Compound  Symmetry  Case  Method  Valence band maximum below the vacuum level [eV]
BaGeN2  I-42d  (110) surface  ML-r2SCAN  3.42
GeLi2O4Pb  I-42m  (101) slab  ML-r2SCAN  5.44
Hf2HgO5  P-1  (100) slab  ML-r2SCAN  6.80
O8V3Y2  C2/m  (31-1) slab  ML-r2SCAN  3.91
C14H18N4O3  P-1  (110) slab  ML-r2SCAN+rVV10  5.40
Bi2O13Zr5  P2_1/c  (110) slab  ML-r2SCAN+U  6.01
CaCdO4Sn  Imma  (110) slab  ML-r2SCAN  5.42
C22H24O2  Cmc2_1  (100) slab  ML-r2SCAN  5.10
CaGa3LaOS6  Cmm2  (100) slab  ML-r2SCAN  5.82
CoMn2NaO6  P-31m  (11-21) slab  ML-r2SCAN+U  5.94
K2Hf3Te7  P63/m  (0001) surface  ML-r2SCAN+rVV10  2.70